Surrogate-model predictions

Crystal & Method & Remark & W_sep [J/m^2] \\
\hline
ZrS(001)/Pb2ZrTiO6(110) [perovskite (100)] & surrogate r²SCAN+rVV10 & this method failed a lab check: work of separation & 0.9 \\
CaCd2As2(0001)/PbSe(111) & surrogate r²SCAN+rVV10 & - & 0.6 \\
Pm-3m PrHg(111) on P-3m1 PtTe2(0001) & surrogate r²SCAN+rVV10 & - & 1.7 \\
ZrTe(10-11)/Pd3Te2(021) & surrogate r²SCAN+rVV10 & - & 2.4 \\
ZrN(100)/NbAs(001) & surrogate r²SCAN+rVV10 & - & 2.7 \\
Cmcm BaPd(010) on I4/mmm ZrH2(101) & surrogate r²SCAN+rVV10 & - & 0.8 \\
P63/m Nb3S4(11-20) on Fm-3m LaTe(100) & surrogate r²SCAN+rVV10 & - & 1.2 \\
Ca-terminated CaSnO3(010) covered by Hf(0001) & surrogate r²SCAN+rVV10 & this method failed a lab check: a work of adhesion's change between two substrates & 2 \\
ZrSiS(001)/ScSb(100) & surrogate r²SCAN+rVV10 & - & 0.5 \\
Pnma NiGe(101) on Cmc21 Cs2Se3(110) & surrogate r²SCAN+rVV10 & this method failed a lab check: work of separation & 0.9 \\
LaPb3(111)/Mg(0001) & surrogate r²SCAN+rVV10 & - & 1.2 \\
NiGe(101)/BaAgP(0001) & surrogate r²SCAN+rVV10 & this method failed a lab check: work of separation & 1 \\
Sc(0001) on ZnO(11−20) (wurtzite structure) & surrogate r²SCAN+rVV10 & this method failed a lab check: a work of adhesion's change between two substrates & 3.8 \\
LiTaO3(11−20) covered by Ru(0001) & surrogate r²SCAN+rVV10 & this method failed a lab check: a work of adhesion's change between two substrates & 1.6 \\
CrO2(110)/Zr3Te(101) & surrogate r²SCAN+rVV10 & - & 3.6 \\
Pm-3m ScRh3(100) on P63/mmc Os(0001) & surrogate r²SCAN+rVV10 & - & 5.2 \\
HoAs(100)/PtGe2(110) & surrogate r²SCAN+rVV10 & - & 1.3 \\
ThRh3(111)/LaYO3(110) & surrogate r²SCAN+rVV10 & this method failed a lab check: work of separation & 2 \\
XeF4(10-2)/rhombohedral MoS2(0001) & surrogate r²SCAN+rVV10 & - & 0.2 \\
P42/mnm V8N(100) on Fm-3m Pd(100) & surrogate r²SCAN+rVV10 & - & 5.4 \\
Ta4N5(100)/KCl(100) & surrogate r²SCAN+rVV10 & this method failed a lab check: work of separation & 0.7 \\
TaC(110) covered by Pt(001) & surrogate r²SCAN+rVV10 & this method has passed no lab check, and failed one on pairs that react & 5 \\
SrP(10-10)/NaLuS2(10-14) & surrogate r²SCAN+rVV10 & - & 1.1 \\
P63/mmc Ru(0001) on P42/nmc Nb4O5(100) & surrogate r²SCAN+rVV10 & - & 4 \\
NaTmS2(0001)/Au2O3(100) & surrogate r²SCAN+rVV10 & - & 1.8 \\
NiSb(10-10)/CuInO2(01-12) & surrogate r²SCAN+rVV10 & this method failed a lab check: work of separation & 0.6 \\
NiMnSb(110)/Ba3Nb2O8(01-12) & surrogate r²SCAN+rVV10 & this method failed a lab check: work of separation & 1.2 \\
Pm-3m TbZn(100) on Pmc21 AlInN2(100) [wurtzite (11-20)] & surrogate r²SCAN+rVV10 & this method failed a lab check: work of separation & 3.1 \\
Mo3Te4(01-12)/Ti9Se2(010) & surrogate r²SCAN+rVV10 & - & 1.2 \\
ZnSiN2(010)/Ar(110) & surrogate r²SCAN+rVV10 & - & 0.1 \\
BeO2H2(001)/P(010) & surrogate r²SCAN+rVV10 & - & 0.3 \\
PbSb2O6(11-20)/Be2C(111) & surrogate r²SCAN+rVV10 & - & 1.8 \\